A fitted model's guesses for known or invented materials (not first-principles results):

Calculations on melt-quenched amorphous lanthanum calcium oxide (Ca/(La+Ca) = 0.46) with ML-r²SCAN+rVV10 (remark: a learned potential made the glass) yield a density of 4.9 g/cm³.
Calculations on melt-quenched amorphous NbSiZrON (24.6 at.% Nb, 8.3 at.% Si, 1.7 at.% Zr, 32.7 at.% O and 32.7 at.% N) with ML-r²SCAN+rVV10 (remark: a learned potential made the glass) yield a density of 4.7 g/cm³.
Calculations on amorphous Pb39Bi31W30 oxide with ML-r²SCAN+rVV10 (remark: a learned potential made the glass) yield a density of 7.9 g/cm³.
With ML-r²SCAN+rVV10, we obtain for melt-quenched amorphous titanium germanium boron oxide (Ge/(Ti+Ge+B) = 0.16, B/(Ti+Ge+B) = 0.11) (remark: a learned potential made the glass) a density of 3.8 g/cm³.
With ML-r²SCAN+rVV10, we obtain for melt-quenched amorphous Se-Ag-Si (31 at.% Ag and 7 at.% Si, balance Se) (remark: a learned potential made the glass) a density of 5.9 g/cm³.
Calculations on melt-quenched amorphous tin titanium tungsten phosphorus oxide (Ti/(Sn+Ti+W+P) = 0.25, W/(Sn+Ti+W+P) = 0.16, P/(Sn+Ti+W+P) = 0.1) with ML-r²SCAN+rVV10 (remark: a learned potential made the glass) yield a density of 5.5 g/cm³.
With ML-r²SCAN+rVV10, we obtain for melt-quenched amorphous silicon lanthanum calcium oxide (La/(Si+La+Ca) = 0.29, Ca/(Si+La+Ca) = 0.13) (remark: a learned potential made the glass) a density of 3.8 g/cm³.
Calculations on a-Fe-Co-B (25 at.% Co and 19 at.% B, balance Fe) with ML-r2SCAN meta-GGA (remark: a learned potential made the glass) yield a density of 7.7 g/cm³.
With ML-r²SCAN+rVV10, we obtain for amorphous Zn83In10Pb7 oxide (remark: a learned potential made the glass) a density of 6.0 g/cm³.
With ML-r²SCAN+rVV10, we obtain for melt-quenched amorphous lanthanum hafnium oxide (Hf/(La+Hf) = 0.38) (remark: a learned potential made the glass) a density of 7.3 g/cm³.
With ML-r²SCAN+rVV10, we obtain for melt-quenched amorphous Se-Te-Sn-Zn (28 at.% Te, 8 at.% Sn and 5 at.% Zn, balance Se) (remark: a learned potential made the glass) a density of 5.0 g/cm³.
With ML-r²SCAN+rVV10, we obtain for melt-quenched amorphous hafnium zirconium aluminum titanium oxide (Zr/(Hf+Zr+Al+Ti) = 0.14, Al/(Hf+Zr+Al+Ti) = 0.11, Ti/(Hf+Zr+Al+Ti) = 0.1) (remark: a learned potential made the glass) a density of 7.9 g/cm³.
With ML-r²SCAN+rVV10, we obtain for melt-quenched amorphous silicon aluminum zirconium oxide (Al/(Si+Al+Zr) = 0.27, Zr/(Si+Al+Zr) = 0.04) (remark: a learned potential made the glass) a density of 2.5 g/cm³.
Calculations on melt-quenched amorphous gallium aluminum magnesium titanium oxide (Al/(Ga+Al+Mg+Ti) = 0.28, Mg/(Ga+Al+Mg+Ti) = 0.14, Ti/(Ga+Al+Mg+Ti) = 0.06) with ML-r²SCAN+rVV10 (remark: a learned potential made the glass) yield a density of 4.3 g/cm³.
Calculations on amorphous Si84Zr12B4 oxynitride with 74% N with ML-r²SCAN+rVV10 (remark: a learned potential made the glass) yield a density of 3.2 g/cm³.
Calculations on melt-quenched amorphous Se-Ti-Te (10 at.% Ti and 8 at.% Te, balance Se) with ML-r²SCAN+rVV10 (remark: a learned potential made the glass) yield a density of 4.4 g/cm³.